ML estimates for materials that may not exist (not first-principles results).

Calculations on the (001) surface of Sr2NiF7 in P21/c (from the bulk band edges) with ML-HSE06 yield an ionization potential of 8.54 eV.
With ML-HSE06, we obtain for the (111) surface plane of Bi3YTe6 in P2_1/m (from the bulk band edges) an ionization potential of 5.16 eV.
With ML-r2SCAN+U, we obtain for the (10-4) surface plane of manganese(II) arsenate (Mn3(AsO4)2) in P2_1/c (from the bulk band edges) an ionization potential of 6.66 eV.
Calculations on the (112) surface plane of SrAl2Zn6Si2Hg2O16 in I4 (from the bulk band edges) with ML-r2SCAN yield an ionization potential of 6.28 eV.
Calculations on the (001) surface of As2TeO8 in C2/m (from the bulk band edges) with ML-r2SCAN yield an ionization potential of 8.82 eV.
With ML-r2SCAN+rVV10, we obtain for the (110) surface plane of hafnium ditelluride (HfTe2) in I-42d (from the bulk band edges) an ionization potential of 5.45 eV.
Calculations on the (105) surface plane of Sr3Lu2O6 in I4/mmm (from the bulk band edges) with ML-HSE06 yield an ionization potential of 4.37 eV.
Calculations on the (01-12) surface plane of strontium metaborate (SrB2O4) in R-3c (from the bulk band edges) with ML-HSE06 yield an ionization potential of 7.57 eV.
With ML-HSE06, we obtain for the (100) surface plane of P3H3Pt3S10O5 in Cmm2 (from the bulk band edges) an ionization potential of 6.52 eV.
With ML-r2SCAN, we obtain for the (100) surface plane of Cu4P6SN12 in I-43m (from the bulk band edges) an ionization potential of 5.97 eV.
With ML-HSE06, we obtain for the (01-12) surface of Zn2(BO3)Br in R-3c (from the bulk band edges) an ionization potential of 8.33 eV.
With ML-HSE06, we obtain for the (211) surface plane of CdPdCl4 in I4/mcm (from the bulk band edges) an ionization potential of 7.88 eV.
With ML-r2SCAN, we obtain for the (11-22) surface plane of yttrium sesquisulfide (Y2S3) in P-31c (from the bulk band edges) an ionization potential of 6.14 eV.
With ML-r2SCAN, we obtain for the (001) surface plane of calcium titanium oxide (CaTiO3) in Pnma (from the bulk band edges) an ionization potential of 6.51 eV.
Calculations on the (021) surface plane of yttrium niobate (YNbO4) in C2/c (from the bulk band edges) with ML-r2SCAN yield an ionization potential of 5.85 eV.
With ML-r2SCAN, we obtain for the (110) surface plane of TiC2O4 in Imm2 (from the bulk band edges) an ionization potential of 7.00 eV.